Task: estimate the ML-r²SCAN+rVV10 result for tetragonal SnO(001) on top of tetragonal MgGeP2(001) (remark: this method failed a lab check).
Answer: ideal work of separation (W_sep) 0.66 J m-2